A fitted model's guesses for possibly hypothetical materials

ML-HSE06 + SOC predicts that In0.9375Ga0.0625As/InP on InAs(001) (remark: this method failed a lab check) has a conduction-band offset (InP minus In0.9375Ga0.0625As) of 0.47 eV.
ML-HSE06 + SOC gives InAs0.8125Sb0.1875/In0.25Ga0.75Sb on InAs0.4375Sb0.5625(001) (remark: this method failed a lab check) a conduction-band offset (In0.25Ga0.75Sb minus InAs0.8125Sb0.1875) of 0.62 eV.
ML-HSE06 + SOC predicts that the interface of InxAl1−xN (x = 0.375) with AlxGa1−xN (x = 0.3125), coherently strained to (0001)-oriented AlN (remark: this method failed a lab check) has a conduction-band offset (Al0.3125Ga0.6875N minus In0.375Al0.625N) of 0.89 eV.
ML-HSE06 + SOC gives Al0.75Ga0.25P/GaAs0.9375P0.0625 on GaAs(001) (remark: this method failed a lab check) a conduction-band offset (GaAs0.9375P0.0625 minus Al0.75Ga0.25P) of 0.25 eV.
ML-HSE06 + SOC predicts that In0.625Al0.375As0.75P0.25/GaAs on InP(001) (remark: this method failed a lab check) has a conduction-band offset (GaAs minus In0.625Al0.375As0.75P0.25) of -0.23 eV.
ML-HSE06 + SOC predicts that the interface of HgxMg1−xS (x = 0.5) with Al0.3125Ga0.6875As0.5Sb0.5, coherently strained to (001)-oriented InP (remark: this method failed a lab check) has a conduction-band offset (Al0.3125Ga0.6875As0.5Sb0.5 minus Hg0.5Mg0.5S) of 0.79 eV.
ML-HSE06 + SOC predicts that the interface of AlAs1−xSbx (x = 0.3125) with GaAs1−xPx (x = 0.6875), coherently strained to (001)-oriented AlAs0.55Sb0.45 (remark: this method failed a lab check) has a conduction-band offset (GaAs0.3125P0.6875 minus AlAs0.6875Sb0.3125) of -0.34 eV.
ML-HSE06 + SOC predicts that the interface of Zn0.125Cd0.1875Mg0.6875S with Hg0.0625Mg0.9375S0.625Se0.375, coherently strained to (001)-oriented GaAs (remark: this method failed a lab check) has a conduction-band offset (Hg0.0625Mg0.9375S0.625Se0.375 minus Zn0.125Cd0.1875Mg0.6875S) of -0.08 eV.